Every entry in this file is a machine-learned estimate of what the listed functional would return, not a calculated or measured result. Some random noise has been added.

With the ML-predicted r2SCAN+rVV10 functional, the work of separation (relaxed separated slabs minus the joined interface, per unit area, with the impurity on its preferred side) for Al3Sc(111) bonded to FeB-type TiSi(001) with C at a coverage of 0.80 ML in between (remark: this method has passed no lab check, and failed one on pairs that react) works out to 2.4 J/m².
The ML-predicted r2SCAN result for the work of separation of the Ba(110)/TiN(110) (rock salt structure) interface with 1.83 ML of H (remark: not checked against measurements) is about 2.1 J/m2.
System: one vanadium atom in an interstitial position attached to a vacancy whose nearest neighbours include four Sb in germanium; functional: ML-predicted HSE06; trap binding energy (last interstitial only, all species neutral, positive if trapped): 1.4 eV.
Note that the ML-predicted HSE06 defect-pair binding energy for Ga on the Si sublattice adjacent to a single Y atom replacing Si in SiGe, ordered as zinc blende (the real alloy is random) (remark: all defects neutral) is about 0.5 eV.
Next is the NiAl(110)/MgF2(110) (rutile structure) stack with Cr at 11.4 atoms per nm² between the layers (remark: this method failed a lab check: a work of adhesion's change between two substrates), where ML-predicted r2SCAN+rVV10 puts the interfacial work of separation at about 0.88 J/m².
The value we adopt for the ML-predicted HSE06 pairwise binding energy of a single Pt interstitial directly beside one Nb atom in an interstitial position in HfSiO4 (remark: all defects neutral) is 1.82 eV.
Applied to interstitial S at the junction of amorphous Zr0.9Al0.1O1.95 and Si(001) (remark: an idealized interface; a learned potential made the glass), ML-predicted r2SCAN gives the minimum segregation energy (interface minus semiconductor interior, at the most favourable site) as about -2.46 eV.
With exchange and correlation described by ML-predicted r2SCAN, the work of adhesion (energy per area to part the interface into relaxed surfaces, leaving the impurity where the energy is lower) for a layer of Rh(001) on a substrate of SnO2(110) (rutile structure) with an amount of H equivalent to 0.46 ML sandwiched between them (remark: not checked against measurements) is 0.8 J/m².
The ML-predicted HSE06 prediction for the capture energy (drop in energy on adding one neutral interstitial to the neutral cluster) of the complex formed when the C interstitial joins a vacancy whose nearest neighbours include four Al in Si is about 4.90 eV.
For Co(0001) in contact with rock salt-type BaO(001) across an interface containing B impurities at 3.9e14 cm⁻² (remark: this method failed a lab check: a work of adhesion's change between two substrates), we find the ML-predicted r2SCAN+rVV10 film-substrate work of separation (including relaxation, with the impurity remaining on the surface where it is more stable) to be 2.8 J/m².
Entry for the 1NN complex of substitutional B with an interstitial Au atom in germanium: ML-predicted HSE06 defect binding energy (pair and separate parts all uncharged, positive means bound) = 0.7 eV.
